Estimated by a model fitted to DFT

Within ML-predicted r2SCAN+rVV10, tetragonal Y$_2$BiO$_2$(001)/monoclinic Pt$_3$Si(110) is found to have a work of separation of 3.33 J/m². cubic SrMg(110)/tetragonal Pa(101) was studied in ML-predicted r2SCAN+rVV10, where its work of separation equals 1.81 J/m². Within ML-predicted r2SCAN+rVV10, Ibam Ti6Ge5(011) on Fm-3m Pt(111) is found to have a work of separation of 4.94 J/m². hexagonal VB$_2$(10-12)/cubic HfIr$_3$(100) was studied in ML-predicted r2SCAN+rVV10, where its work of separation equals 5.54 J/m². hexagonal YSi$_2$(10-11)/orthorhombic Pt$_2$Ge$_3$(100) was studied in ML-predicted r2SCAN+rVV10, where its work of separation equals 2.31 J/m². Within ML-predicted r2SCAN+rVV10, Pm-3m VRh3(100) on Fd-3m MgIn2S4(100) (remark: this method failed a lab check: work of separation) is found to have a work of separation of 2.42 J/m². Within ML-predicted r2SCAN+rVV10, orthorhombic Ag$_3$PSe$_4$(010)/tetragonal BaS$_3$(100) is found to have a work of separation of 0.62 J/m². orthorhombic ZrSi(001)/hexagonal MoN(11-20) was studied in ML-predicted r2SCAN+rVV10, where its work of separation equals 3.85 J/m².